Neither calculated nor measured, every value below is a machine-learned model's estimate of what the named method would find. Some random noise has been added.

According to ML-r2SCAN, the interface segregation energy (lowest-energy interface site minus semiconductor bulk site) for Se occupying one Si site located at the Si(001)/amorphous Zr0.9Al0.1O1.95 boundary (remark: an idealized interface; a learned potential made the glass) equals -1.1 eV.
The ML-r2SCAN functional places the segregation energy (minimum dopant energy over interface sites minus its energy within the semiconductor) for substitutional Be on the Si site placed at the Hf3Si2-on-Si(111) interface (remark: an idealized interface) at -1.9 eV.
Going by ML-r2SCAN, the interfacial segregation energy (energy at the preferred interface site, taking the semiconductor interior as zero) for the Cl_i defect where Hf2Au meets Si(110) (remark: an idealized interface) should be -4.4 eV.
Next is an interface between Pt3In and Si(110) containing the Na interstitial (remark: an idealized interface), where ML-r2SCAN puts the interface segregation energy (lowest-energy interface site minus semiconductor bulk site) at about -1.3 eV.
When an interface between amorphous Ba0.8La0.2O1.1 and Si(001) containing the Fe interstitial (remark: an idealized interface; a learned potential made the glass) is treated with ML-r2SCAN, the segregation energy (dopant energy at the best interface site minus that inside the semiconductor) is -0.21 eV.
The ML-r2SCAN value of the dopant segregation energy (best interface site relative to the semiconductor interior, negative if the interface is preferred) for substitutional Sb at the boundary between Si(111) and a film of V3Ge (relaxed from COD 1538974) (remark: an idealized interface) is -0.45 eV.
For the segregation energy per atom (most stable interface position minus a position inside the semiconductor) for one F atom in an interstitial position located at the SiGe(110)/Zr5Ge3 boundary (remark: an idealized interface), the ML-r2SCAN value is -0.7 eV.
For the dopant segregation energy for the S_i defect at the interface of Ge(001) with an overlayer of AuCu (remark: an idealized interface), the ML-r2SCAN value is -1.67 eV.
In the case of one Ru atom in an interstitial position at the interface of Si(110) with an overlayer of ScIr (relaxed from COD 1537629) (remark: an idealized interface), the segregation energy per dopant atom from ML-r2SCAN is -2.13 eV.
With the ML-r2SCAN functional, the interfacial segregation energy (energy at the preferred interface site, taking the semiconductor interior as zero) for the N_i defect at the Ge(001) face beneath a layer of Ca5Ge3 (remark: an idealized interface) works out to about -4.1 eV.
Density functional theory with ML-r2SCAN puts the interfacial dopant segregation energy for an interstitial Au atom at the SiGe(110) face beneath a layer of Pt (fcc) (remark: an idealized interface) at about -2.7 eV.
For the In_Si substitutional defect at the interface that Si(111) forms with Cu (remark: an idealized interface), ML-r2SCAN gives the energy of segregation (dopant at the optimal interface site minus dopant in the semiconductor) as -1.4 eV.
As for the LaGe/SiGe(001) interface with interstitial B (remark: an idealized interface), the segregation energy (energy change on moving the dopant from inside the semiconductor to its most stable interface site) with ML-r2SCAN comes out at -3.1 eV.
This section concerns the Al interstitial located at the Si(001)/amorphous Hf0.5Zr0.5O1.45N0.36 boundary (remark: an idealized interface; a learned potential made the glass), whose dopant segregation energy (positive if the dopant prefers the semiconductor interior to every interface site) in ML-r2SCAN is -3.9 eV.
Within ML-r2SCAN, the interface segregation energy (referenced to the dopant inside the semiconductor, negative if the best interface site attracts it) for the Cu/Si(001) heterointerface hosting the Nb_i defect (remark: an idealized interface) comes to about -1.37 eV.
Based on ML-r2SCAN, the dopant segregation energy for a substitutional Sb atom in the interfacial region of Nb3Pt (relaxed from COD 1538015)/Si(001) (remark: an idealized interface) is estimated at -1.5 eV.
For a single S interstitial in the interfacial region of NbCo2Ga/Si(001) (remark: an idealized interface), we find the ML-r2SCAN interfacial segregation energy (energy at the preferred interface site, taking the semiconductor interior as zero) to be -1.7 eV.
Within ML-r2SCAN, the interfacial dopant segregation energy for Be on a host lattice site located at the Ge(001)/Ni2P boundary (remark: an idealized interface) comes to -1.08 eV.
